Estimated by a model fitted to DFT

Task: estimate the estimated HSE06 result for the N_i defect and the O_Si substitutional defect side by side in silicon.
Answer: equilibrium binding energy at mid-gap 2.46 eV

Task: estimate the ML-estimated HSE06 result for the nearest-neighbour configuration of As occupying one O site and substitutional Ca on the La site in hexagonal La2O3 (P-3m1).
Answer: pair binding energy for a Fermi level at mid-gap 0.45 eV

Task: estimate the ML-HSE06 result for gallium in place of one magnesium atom paired with substitutional tellurium on the oxygen sublattice in rock-salt MgO.
Answer: binding energy (attraction positive) for Ga_Mg(-1) + Te_O(0) → Ga_Mg–Te_O(-1) 0.92 eV

Task: estimate the estimated HSE06 result for an extra Fe atom between lattice sites paired with one Mg atom in place of a host Cu atom at nearest-neighbour distance in cuprite (Cu2O).
Answer: binding energy (positive if they attract) (Fermi level at the conduction band's bottom) 0.54 eV

Task: estimate the surrogate HSE06 result for arsenic substituting for silicon paired with hafnium in place of one silicon atom in α-quartz SiO2.
Answer: binding energy (positive if they attract) (As_Si(-1) + Hf_Si(0) → As_Si–Hf_Si(-1)) 0.81 eV

Q: What does surrogate HSE06 give for the Mg_Si-F_i complex in 4H-SiC?
A: The charge-conserving binding energy for Mg_Si(-2) + F_i(-1) → Mg_Si–F_i(-3) is -0.52 eV.

Q: What does ML-predicted HSE06 give for an Al_Ge substitution next to beryllium on the germanium site in rutile GeO2?
A: The neutral complex dissociation energy is 0.86 eV.

Task: estimate the ML-predicted HSE06 result for a nearest-neighbor pair of Ni on the Al site and a C_N substitution in wurtzite AlN (P63mc).
Answer: charge-neutral pair binding energy 1.25 eV

Q: What does surrogate HSE06 give for the nearest-neighbour pair of Be substituting for Al and the Sb-on-Al substitution in rhombohedral LaAlO3 (R-3c)?
A: The binding energy (attraction positive) for Be_Al(+1) + Sb_Al(+2) → Be_Al–Sb_Al(+3) is 0.04 eV.

Task: estimate the ML-HSE06 result for Cl substituting for O as a nearest neighbour of an interstitial Co atom in monoclinic ZrO2 (P21/c).
Answer: association energy for Cl_O(+1) + Co_i(+2) → Cl_O–Co_i(+3) -0.27 eV

Task: estimate the surrogate HSE06 result for the Na_i defect and the Cr_i defect on neighbouring sites in β-Ga2O3.
Answer: binding energy (positive if they attract) (between neutral defects) 0.26 eV

Task: estimate the estimated HSE06 result for Ga on N's site next to Mn on Ga's site in wurtzite GaN.
Answer: Fermi-level-dependent binding energy at the valence band's top 0.91 eV

Q: What does surrogate HSE06 give for the 1NN complex of the Cl interstitial with a single Sc vacancy in bixbyite Sc2O3?
A: The binding energy (attraction positive) for v_Sc(-3) + Cl_i(-1) → v_Sc–Cl_i(-4) is 0.19 eV.

Task: estimate the ML-HSE06 result for C occupying one S site in the first coordination shell of a single C atom replacing W in 2H-WS2 (P63/mmc).
Answer: binding energy (positive if they attract) (between neutral defects) 0.88 eV

Q: What does ML-predicted HSE06 give for a complex of S at a C site and substitutional Te on the C sublattice in diamond?
A: The binding energy of the -1 complex is 3.49 eV.

Q: What does ML-HSE06 give for a Be atom occupying a Hf site next to a Nb atom occupying a Si site in HfSiO4 (I41/amd)?
A: The reaction energy gain for Be_Hf(-2) + Nb_Si(0) → Be_Hf–Nb_Si(-2) is 0.89 eV.

Task: estimate the ML-predicted HSE06 result for the Cd_In-K_i pair in zinc-blende InP.
Answer: binding energy (positive if they attract) (Cd_In(-1) + K_i(+1) → Cd_In–K_i(0)) 0.45 eV

Q: What does ML-HSE06 give for a single F interstitial in the first coordination shell of substitutional Si on the Sn site in litharge-type SnO?
A: The binding energy (positive if they attract) (Si_Sn(0) + F_i(-1) → Si_Sn–F_i(-1)) is 0.18 eV.

Q: What does ML-estimated HSE06 give for a complex of Nb at a Ga site and substitutional Zn on the Ga sublattice in zinc-blende GaP (F-43m)?
A: The complex binding energy for total charge 0 is 0.42 eV.

Q: What does surrogate HSE06 give for the Ta_Hf-Co_i pair in polar orthorhombic HfO2 (Pca21)?
A: The energy lowering upon pairing, Ta_Hf(-2) + Co_i(-1) → Ta_Hf–Co_i(-3) is 0.95 eV.

Task: estimate the ML-predicted HSE06 result for the nearest-neighbour configuration of the N_Se substitutional defect and a single In atom replacing W in bulk 2H-WSe2.
Answer: energy gain upon In_W(-2) + N_Se(-1) → In_W–N_Se(-3) -0.67 eV

Task: estimate the surrogate HSE06 result for Cu on In's site next to Ni on In's site in cubic In2O3.
Answer: binding energy of the pair in charge state 0 0.61 eV

Q: What does ML-predicted HSE06 give for one Nb atom in place of a host In atom adjacent to substitutional Te on the O site in crystalline InGaZnO4, with Ga and Zn ordered in rows?
A: The binding energy (positive if they attract) (Nb_In(+2) + Te_O(+2) → Nb_In–Te_O(+4)) is -0.83 eV.

Q: What does ML-predicted HSE06 give for the 1NN complex of the Be_Zn substitutional defect with an interstitial F atom in zinc-blende ZnTe?
A: The binding energy (positive if they attract) (Be_Zn(0) + F_i(+1) → Be_Zn–F_i(+1)) is 0.25 eV.

Q: What does surrogate HSE06 give for a complex of a Sc_Hf substitution and yttrium replacing a hafnium atom in Hf0.5Zr0.5O2 in hafnia's polar orthorhombic form, with Hf and Zr in alternate (001) planes?
A: The binding energy (positive if they attract) (Sc_Hf(0) + Y_Hf(0) → Sc_Hf–Y_Hf(0)) is 0.9 eV.

Q: What does estimated HSE06 give for the nearest-neighbour pair of substitutional B on the Be site and interstitial Na in wurtzite BeO?
A: The binding energy with pair and constituents neutral is 3.85 eV.

Task: estimate the ML-HSE06 result for the nearest-neighbour configuration of Y occupying one Zn site and H at an interstitial site in zinc-blende ZnS.
Answer: fixed-charge binding energy for Y_Zn(+1) + H_i(-1) → Y_Zn–H_i(0) 1.1 eV

Task: estimate the estimated HSE06 result for a Cl atom at an interstitial site paired with an extra, interstitial K atom in sapphire (Al2O3).
Answer: binding energy (positive if they attract) (Cl_i(+1) + K_i(+1) → Cl_i–K_i(+2)) 0.05 eV

Task: estimate the ML-HSE06 result for the Ga_N substitutional defect directly beside Mg occupying one Si site in Si2N2O (Cmc21).
Answer: binding energy, neutral complex from neutral partners 3.9 eV

Q: What does ML-HSE06 give for C on O's site next to interstitial H in rutile TiO2 (P42/mnm)?
A: The complex binding energy, C_O(+6) + H_i(+1) → C_O–H_i(+7) is 0.17 eV.

Task: estimate the ML-predicted HSE06 result for aluminum substituting for silicon next to selenium in place of one nitrogen atom in β-Si3N4.
Answer: Fermi-level-dependent binding energy at the valence band's top 0.4 eV

Q: What does ML-estimated HSE06 give for the Be_Ga-La_Ga complex in zinc-blende GaAs?
A: The fixed-charge binding energy for Be_Ga(-1) + La_Ga(0) → Be_Ga–La_Ga(-1) is 0.21 eV.